Surrogate-model predictions for known or invented materials:

compound, space group, functional, remark, predicted band gap [eV]
Ca2Nd2O5, P-3, ML-DFT (r2SCAN), 4f levels left out, 4.09
Li3(O2)F, R-3m, ML-DFT (r2SCAN), -, 3.30